Estimates, from a fitted model

For each compound: ML-estimated band-gap energy [eV]; ML-estimated formation enthalpy [eV/atom]; ML-estimated bulk modulus [GPa]; ML-estimated static dielectric constant
Rb2KEuCl6, 3.00 -2.35 18 5.9
LaCu0.392Ag0.008Te2, 0.60 -1.39 54 20.9
CsPrInClO7, 4.74 -1.69 48 10.1
Cd0.05In0.95Te0.06As0.94, 0.56 -0.28 58 15.4
Ho4Se3S4, 1.62 -2.10 66 15.5
Pd2TaN3 (P63mc), 0.87 -0.33 210 26.9
P0.56Mg0.44Zn, 1.23 -0.38 65 23.0
In0.1Ga0.9As0.12P0.88, 2.14 -0.49 80 11.6